Rough figures, taken from calculations and perturbed at random

formula; symmetry; system; method; result
Al2O3; C2/m; Cu migration by the interstitial mechanism, θ-phase, charge +1; approximate r2SCAN; migration enthalpy (along [0 1 0]) 0.02 eV
SiO2; P3221; +1 state of Cu_i, α-quartz; approximate HSE06; migration barrier (along [0 0 1]) 0.15 eV
SiC; F-43m; Sn migration by the interstitial mechanism, 3C, charge +4; approximate HSE06; energy barrier for diffusion (excluding formation) (in all three dimensions) 4.57 eV
CdTe; F-43m; 0 state of interstitial He atoms, zinc-blende; approximate r2SCAN; rate-limiting migration barrier (in all three dimensions) 0.28 eV